ML-DFT-r2SCAN predicts that the (20-1) facet of Hf2ThO6 in C2/m has a specific surface energy of 1.00 J m⁻².
ML-DFT-r2SCAN gives WZn2Ti2Mg4Ba3 in P4/mmm a ħω_p of 2.49 eV.
ML-r2SCAN+rVV10 with HSE06 band edges gives a cubic YbHg(110)/monoclinic LuTaO4(11-1) Schottky contact (remark: this method failed a lab check) an electron barrier height of 0.87 eV.
ML-r2SCAN+rVV10 gives the (110) surface of Rb2GaAsSe in Pbcm an ionization energy of 2.63 eV.
ML-r2SCAN with hybrid band edges gives amorphous La0.6Zn0.4O1.3 on monolayer MoSe2 (remark: a learned potential made the glass; this method failed a lab check) a ΔE_c (La0.6Zn0.4O1.3 relative to MoSe2) of 2.58 eV.
ML-DFT-r2SCAN predicts that ZnCaSbAsO7 in C2/m has an electron effective mass of 0.40 mₑ.
ML-DFT-r2SCAN predicts that AlMn3 in I4/mmm has a predicted electronic band gap of 0.00 eV.
ML-r2SCAN+rVV10 predicts that Hf0.47Al0.39Si0.14O1.805 glass (remark: a learned potential made the glass) has a Young's modulus of 139 GPa.
ML-r2SCAN with HSE06 band edges gives thulium substituting for samarium (TmSm) in CsSmC2O6 in C2/c (optimal growth conditions for forming the defect) (remark: further charges may be stable) a ΔH_f (E_F = E_VBM + E_g/2) of 0.18 eV.
ML-DFT-PBEsol gives the (221) facet of BiAuTi3 in Pm-3m a specific surface energy of 1.47 J m⁻².
ML-r2SCAN+rVV10 predicts that H22N5P73 glass (density 2.351 g/cm³) (remark: a learned potential made the glass) has a Young's modulus of 77 GPa.
ML-r2SCAN+rVV10 with HSE06 band edges gives nitrogen substituting for sulfur (NS) in wurtz-kesterite SnCdAg2S4 (remark: further charges may be stable) a (0/-) CTL above the VBM of 0.71 eV.